formula	method	remark	result
InGaAs (In content 68.75%)/In0.6875Al0.25Ga0.0625As0.9375Sb0.0625 interface on GaAs0.3125Sb0.6875(001)	ML-HSE06 + spin-orbit coupling	this method failed a lab check	valence band offset ΔE_v (positive if lower in In0.6875Al0.25Ga0.0625As0.9375Sb0.0625) 0.05 eV
GaAs0.125Sb0.875/AlSb on In0.8125Ga0.1875As(001)	ML-HSE06 + spin-orbit coupling	this method failed a lab check	valence band offset ΔE_v (positive if lower in AlSb) 0.34 eV
AlGaSb (Al content 37.5%)/AlSb interface on InAs(110)	ML-HSE06 + spin-orbit coupling	this method failed a lab check	valence band offset ΔE_v (positive if lower in AlSb) 0.27 eV
Si0.25Ge0.6875Sn0.0625/Si0.96875Ge0.03125 on Si0.75Ge0.25(001)	ML-HSE06 + spin-orbit coupling	this method failed a lab check	valence band offset ΔE_v (positive if lower in Si0.96875Ge0.03125) 0.80 eV
In0.125Ga0.875As/In0.75Al0.25P on GaAs0.0625Sb0.9375(001)	ML-HSE06 + spin-orbit coupling	this method failed a lab check	valence band offset ΔE_v (positive if lower in In0.75Al0.25P) 0.57 eV
In0.1875Ga0.8125As0.8125Sb0.1875/In0.6875Ga0.3125As on In0.9375Ga0.0625P(001)	ML-HSE06 + spin-orbit coupling	this method failed a lab check	valence band offset ΔE_v (positive if lower in In0.6875Ga0.3125As) 0.13 eV
SiSn (Sn content 6.25%)/GaAs interface on GaAs(110)	ML-HSE06 + spin-orbit coupling	this method failed a lab check	valence band offset ΔE_v (positive if lower in GaAs) 0.06 eV
InAlAs (In content 56.25%)/InGaAs (In content 62.5%) interface on InAs(001)	ML-HSE06 + spin-orbit coupling	this method failed a lab check	valence band offset ΔE_v (positive if lower in In0.625Ga0.375As) -0.22 eV
Zn0.1875Cd0.8125S0.0625Se0.9375/ZnMgS (Zn content 62.5%) interface on GaSb(001)	ML-HSE06 + spin-orbit coupling	this method failed a lab check	valence band offset ΔE_v (positive if lower in Zn0.625Mg0.375S) 0.39 eV
In0.75Ga0.25As0.8125Sb0.1875/AlGaSb (Al content 18.75%) interface on GaSb(001)	ML-HSE06 + spin-orbit coupling	this method failed a lab check	valence band offset ΔE_v (positive if lower in Al0.1875Ga0.8125Sb) -0.30 eV
GaAs/Al0.125Ga0.875P0.8125Sb0.1875 on GaAs(001)	ML-HSE06 + spin-orbit coupling	this method failed a lab check	valence band offset ΔE_v (positive if lower in Al0.125Ga0.875P0.8125Sb0.1875) 0.07 eV
Hg0.125Cd0.875S0.5625Te0.4375/Zn0.1875Cd0.8125Se0.5625Te0.4375 interface on InP(001)	ML-HSE06 + spin-orbit coupling	this method failed a lab check	valence band offset ΔE_v (positive if lower in Zn0.1875Cd0.8125Se0.5625Te0.4375) -0.13 eV
InGaAs (In content 18.75%)/AlPSb (Sb content 25%) interface on GaAs0.8125P0.1875(110)	ML-HSE06 + spin-orbit coupling	this method failed a lab check	valence band offset ΔE_v (positive if lower in AlP0.75Sb0.25) 0.47 eV
AlAs/InAlN (In content 37.5%) interface on ZnO(0001)	ML-HSE06 + spin-orbit coupling	this method failed a lab check	valence band offset ΔE_v (positive if lower in In0.375Al0.625N) 0.50 eV
AlAs/In0.1875Ga0.8125As on InP(001)	ML-HSE06 + spin-orbit coupling	this method failed a lab check	valence band offset ΔE_v (positive if lower in In0.1875Ga0.8125As) -0.52 eV
CdSe/InAlP (In content 50%) interface on In0.375Al0.625As(001)	ML-HSE06 + spin-orbit coupling	this method failed a lab check	valence band offset ΔE_v (positive if lower in In0.5Al0.5P) -0.11 eV
AlSb/Al0.8125Ga0.1875As0.5P0.5 interface on GaAs(001)	ML-HSE06 + spin-orbit coupling	this method failed a lab check	valence band offset ΔE_v (positive if lower in Al0.8125Ga0.1875As0.5P0.5) 1.33 eV
Hg0.6875Cd0.0625Mg0.25S0.6875Te0.3125/Al0.125Ga0.875Sb on InAs0.125P0.875(001)	ML-HSE06 + spin-orbit coupling	this method failed a lab check	valence band offset ΔE_v (positive if lower in Al0.125Ga0.875Sb) -1.03 eV
Ge0.9375Sn0.0625/Si0.125Ge0.875 on Si(001)	ML-HSE06 + spin-orbit coupling	this method failed a lab check	valence band offset ΔE_v (positive if lower in Si0.125Ge0.875) 0.27 eV
AlAsP (P content 87.5%)/In0.375Al0.625As0.875Sb0.125 interface on Al0.1875Ga0.8125P(001)	ML-HSE06 + spin-orbit coupling	this method failed a lab check	valence band offset ΔE_v (positive if lower in In0.375Al0.625As0.875Sb0.125) -1.26 eV
AlGaN (Al content 18.75%)/InGaN (In content 18.75%) interface on GaN(0001)	ML-HSE06 + spin-orbit coupling	this method failed a lab check	valence band offset ΔE_v (positive if lower in In0.1875Ga0.8125N) -0.37 eV
Al0.5Ga0.5As0.5P0.5/GaAsSb (Sb content 81.25%) interface on Ge(110)	ML-HSE06 + spin-orbit coupling	this method failed a lab check	valence band offset ΔE_v (positive if lower in GaAs0.1875Sb0.8125) -1.48 eV
Al0.625Ga0.375Sb/In0.125Al0.875As0.5Sb0.5 on In0.25Al0.75Sb(001)	ML-HSE06 + spin-orbit coupling	this method failed a lab check	valence band offset ΔE_v (positive if lower in In0.125Al0.875As0.5Sb0.5) 0.22 eV
In0.75Ga0.25P/Al0.0625Ga0.9375As on GaP(001)	ML-HSE06 + spin-orbit coupling	this method failed a lab check	valence band offset ΔE_v (positive if lower in Al0.0625Ga0.9375As) -0.36 eV
In0.3125Ga0.6875As0.4375P0.5625/Al0.9375Ga0.0625As0.875P0.125 on GaAs(001)	ML-HSE06 + spin-orbit coupling	this method failed a lab check	valence band offset ΔE_v (positive if lower in Al0.9375Ga0.0625As0.875P0.125) 0.37 eV
In0.9375Al0.0625As0.1875P0.8125/InP on In0.9375Ga0.0625P(110)	ML-HSE06 + spin-orbit coupling	this method failed a lab check	valence band offset ΔE_v (positive if lower in InP) 0.10 eV
InAlAs (In content 50%)/InGaAs (In content 56.25%) interface on ZnS0.5Se0.5(110)	ML-HSE06 + spin-orbit coupling	this method failed a lab check	valence band offset ΔE_v (positive if lower in In0.5625Ga0.4375As) -0.32 eV
InGaP (In content 62.5%)/AlGaAs (Al content 68.75%) interface on GaAs(110)	ML-HSE06 + spin-orbit coupling	this method failed a lab check	valence band offset ΔE_v (positive if lower in Al0.6875Ga0.3125As) -0.02 eV
InGaAs (In content 25%)/ZnCdS (Zn content 12.5%) interface on InP(110)	ML-HSE06 + spin-orbit coupling	this method failed a lab check	valence band offset ΔE_v (positive if lower in Zn0.125Cd0.875S) 1.45 eV
InAs/AlGaSb (Al content 93.75%) interface on Al0.375Ga0.625Sb(110)	ML-HSE06 + spin-orbit coupling	this method failed a lab check	valence band offset ΔE_v (positive if lower in Al0.9375Ga0.0625Sb) -0.23 eV
AlAsP (P content 25%)/GaAsSb (Sb content 25%) interface on GaAs(001)	ML-HSE06 + spin-orbit coupling	this method failed a lab check	valence band offset ΔE_v (positive if lower in GaAs0.75Sb0.25) -1.08 eV
In0.8125Al0.1875As0.4375P0.5625/GaSb on GaAs(110)	ML-HSE06 + spin-orbit coupling	this method failed a lab check	valence band offset ΔE_v (positive if lower in GaSb) -1.23 eV